Surrogate-model predictions

We ran surrogate r2SCAN+rVV10 on P4/mmm SrNb4O6(001) on I-4 ZnGa2Te4(100) (remark: this method failed a lab check: work of separation) and found that its work of separation per unit area is 0.88 J/m2. When Im-3m Nb(110) on Fm-3m Co2MnGe(111) is calculated with surrogate r2SCAN+rVV10, the work of separation per unit area is 4.8 J/m2. We ran surrogate r2SCAN+rVV10 on a P6/mmm YB$_2$ (11$\bar{2}$0)/Pm$\bar{3}$m PbTiO$_3$ (100) junction (remark: this method failed a lab check: work of separation) and found that its work of separation per unit area is 2.7 J/m2. We ran surrogate r2SCAN+rVV10 on a Pm$\bar{3}$m TiIr$_3$ (111)/Fm$\bar{3}$m SrF$_2$ (111) junction (remark: this method failed a lab check: work of separation) and found that its work of separation per unit area is 0.66 J/m2. We ran surrogate r2SCAN+rVV10 on a Fd$\bar{3}$m YNi$_2$ (100)/Pnma Sr$_2$Ge (100) junction (remark: this method failed a lab check: work of separation) and found that its work of separation per unit area is 1.69 J/m2. We ran surrogate r2SCAN+rVV10 on Im-3m Li(111) on R-3m KLaS2(10-14) (remark: this method failed a lab check: work of separation) and found that its work of separation per unit area is 0.62 J/m2. We ran surrogate r2SCAN+rVV10 on a Cmcm ScSi (010)/I4/mcm CoSn$_2$ (110) junction and found that its work of separation per unit area is 1.92 J/m2. We ran surrogate r2SCAN+rVV10 on a Fm$\bar{3}$m Au (100)/P6$_3$mc CdS (0001)B junction (remark: this method failed a lab check: work of separation) and found that its work of separation per unit area is 1.01 J/m2. When Pm-3m PbTiO3(100) on Immm LiC(011) is calculated with surrogate r2SCAN+rVV10, the work of separation per unit area is 1.36 J/m2. We ran surrogate r2SCAN+rVV10 on a P2$_1$3 CoSi (111)/P$\bar{3}$m1 PtTe$_2$ (0001) junction and found that its work of separation per unit area is 1.73 J/m2. We ran surrogate r2SCAN+rVV10 on a Fm$\bar{3}$m LuS (100)/Fd$\bar{3}$m SrPd$_2$ (100) junction and found that its work of separation per unit area is 2.07 J/m2. We ran surrogate r2SCAN+rVV10 on a P6$_3$/mmc NiAs (10$\bar{1}$0)/Pnna BiTaO$_4$ (010) junction (remark: this method failed a lab check: work of separation) and found that its work of separation per unit area is 0.38 J/m2. When a Pm$\bar{3}$m TmAu (100)/P6$_3$/mmc NiAs (10$\bar{1}$0) junction is calculated with surrogate r2SCAN+rVV10, the work of separation per unit area is 2.93 J/m2. When Cu2ZnGeS4 (001) grown on trigonal La2O3 (01-11) is calculated with surrogate r2SCAN+rVV10, the work of separation per unit area is 0.86 J/m2. When a Fm$\bar{3}$m Pt (100)/P6$_3$/mmc Ti$_2$GaC (0001) junction is calculated with surrogate r2SCAN+rVV10, the work of separation per unit area is 6.89 J/m2. When a Pnma PdSi (101)/I4/mcm SrS$_2$ (001) junction is calculated with surrogate r2SCAN+rVV10 (remark: this method failed a lab check: work of separation), the work of separation per unit area is 1.45 J/m2. When I-42d AgInS2(110) on P3121 BeF2(01-11) is calculated with surrogate r2SCAN+rVV10, the work of separation per unit area is 0.63 J/m2. When I4/m Nb4N5(100) on Im-3m Mo(110) is calculated with surrogate r2SCAN+rVV10, the work of separation per unit area is 3.21 J/m2. When I4/mmm TiAl3(101) on Fm-3m PbTe(100) is calculated with surrogate r2SCAN+rVV10 (remark: this method failed a lab check: work of separation), the work of separation per unit area is 1.47 J/m2. When a Fm$\bar{3}$m MgO (100)/I$\bar{4}$2m Cu$_2$CdSiTe$_4$ (110) junction is calculated with surrogate r2SCAN+rVV10, the work of separation per unit area is 0.41 J/m2. When a Pmmn Ag$_3$Sn (021)/P4$_2$/mnm TaO$_2$ (100) junction is calculated with surrogate r2SCAN+rVV10, the work of separation per unit area is 0.64 J/m2. When a Pm$\bar{3}$m Ti$_3$AlC (100)/Fm$\bar{3}$m ScN (100) junction is calculated with surrogate r2SCAN+rVV10 (remark: this method failed a lab check: work of separation), the work of separation per unit area is 2.17 J/m2. When a Pnma HfSi (001)/Cmcm InBr (010) junction is calculated with surrogate r2SCAN+rVV10 (remark: this method failed a lab check: work of separation), the work of separation per unit area is 1.01 J/m2. We ran surrogate r2SCAN+rVV10 on Pm-3m YMg(100) on Pm-3m TbZn(110) and found that its work of separation per unit area is 2.18 J/m2. We ran surrogate r2SCAN+rVV10 on a P6$_3$/mmc Pr (0001)/P6$_3$/mmc Os (10$\bar{1}$1) junction and found that its work of separation per unit area is 4.05 J/m2. When a Pm$\bar{3}$m YbPd (111)/Cmcm YGe (010) junction is calculated with surrogate r2SCAN+rVV10, the work of separation per unit area is 2.44 J/m2. We ran surrogate r2SCAN+rVV10 on P-6m2 WN(0001) on Pnma Ru4Si3(010) and found that its work of separation per unit area is 5.38 J/m2. When Im-3m Mo(110) on Pbcn W2C(111) is calculated with surrogate r2SCAN+rVV10, the work of separation per unit area is 5.05 J/m2. When a Fddd TiSi$_2$ (001)/F$\bar{4}$3m CdS (111)A junction is calculated with surrogate r2SCAN+rVV10 (remark: this method failed a lab check: work of separation), the work of separation per unit area is 1.33 J/m2. We ran surrogate r2SCAN+rVV10 on an I4/mmm Sr$_3$Ti$_2$O$_7$ (001)/Pnma ThSe$_2$ (100) junction and found that its work of separation per unit area is 0.33 J/m2. We ran surrogate r2SCAN+rVV10 on a P6$_3$/mmc Ru (0001)/F$\bar{4}$3m ZnSe (111)A junction (remark: this method failed a lab check: work of separation) and found that its work of separation per unit area is 1.62 J/m2. We ran surrogate r2SCAN+rVV10 on a Cmcm Nb$_2$B$_3$ (010)/R$\bar{3}$m AgInO$_2$ (01$\bar{1}$2) junction (remark: this method failed a lab check: work of separation) and found that its work of separation per unit area is 2.48 J/m2.